# Machine-learning estimates for known or invented materials

We ran ML-DFT-HSE06 on amorphous S96Sc4 oxide (remark: a learned potential made the glass) and found that its predicted gap with tail states is 5.30 eV.